Properties predicted by machine learning for real and hypothetical materials (not first-principles results)

With ML-r2SCAN+rVV10, we obtain for orthorhombic Cu3Sn(001) on InSe(0001) (P6_3/mmc) (remark: this method failed a lab check) a work of separation of 0.36 J/m². With ML-r2SCAN+rVV10, we obtain for cubic Co2MnSi(111) on cubic LiCl(100) (remark: this method failed a lab check) a work of separation of 0.69 J/m². With ML-r2SCAN+rVV10, we obtain for P63/mmc Ru(0001) on R-3m YOF(0001) (remark: this method failed a lab check) a work of separation of 0.55 J/m². With ML-r2SCAN+rVV10, we obtain for P3121 Te(10-10) on Fm-3m NaCl(100) (remark: this method failed a lab check) a work of separation of 0.21 J/m². Calculations on monoclinic Bi2In4S9(001) on defect chalcopyrite ZnIn2Te4(100) with ML-r2SCAN+rVV10 (remark: this method failed a lab check) yield a work of separation of 0.33 J/m². With ML-r2SCAN+rVV10, we obtain for tetragonal BaSe3(001) on cubic MgAl2O4(111) (remark: this method failed a lab check) a work of separation of 1.58 J/m². With ML-r2SCAN+rVV10, we obtain for hexagonal Hf(0001) on orthorhombic Ta3N5(110) (remark: this method failed a lab check) a work of separation of 3.62 J/m². With ML-r2SCAN+rVV10, we obtain for hexagonal Zn(0001) on tetragonal CaO2(001) (remark: this method failed a lab check) a work of separation of 1.94 J/m². Calculations on L12 HfIr3(100) on hexagonal WN(10-12) with ML-r2SCAN+rVV10 (remark: this method failed a lab check) yield a work of separation of 6.22 J/m². Calculations on CsCl-type TmTl(100) on bcc W(100) with ML-r2SCAN+rVV10 (remark: this method failed a lab check) yield a work of separation of 4.10 J/m². With ML-r2SCAN+rVV10, we obtain for Pmmn Ag3Sn(001) on P42/mnm ZnF2(100) (remark: this method failed a lab check) a work of separation of 0.47 J/m². With ML-r2SCAN+rVV10, we obtain for Fd-3m ScNi2(100) on Im-3m W(111), fit 3 (remark: this method failed a lab check) a work of separation of 4.66 J/m². Calculations on rock-salt HoAs(100) on cubic LaN(100), coincidence cell 2 with ML-r2SCAN+rVV10 (remark: this method failed a lab check) yield a work of separation of 0.91 J/m². Calculations on bcc Nb(110) on cubic RuAl(110) with ML-r2SCAN+rVV10 (remark: this method failed a lab check) yield a work of separation of 5.15 J/m². Calculations on P6/mmm TiB2(0001) on P42/nmc HfO2(101) with ML-r2SCAN+rVV10 (remark: this method failed a lab check) yield a work of separation of 2.58 J/m². With ML-r2SCAN+rVV10, we obtain for fluorite CaF2(110) on CaGeP2(110) (I-42d) (remark: this method failed a lab check) a work of separation of 0.83 J/m².